Estimates, from a fitted model

# ML-estimated elastic constant C12 [GPa]
Cu₀.₂₁Au₀.₇₉ is 151
Fe₀.₁Pt₀.₉ is 197
Ru₅O₃ is 188